Estimated by a model fitted to DFT

Within ML-estimated r2SCAN, Pᵢ diffusion in HfO₂ (space group Pca2₁) (polar orthorhombic, triply positive) is found to have a migration barrier of 1.35 eV.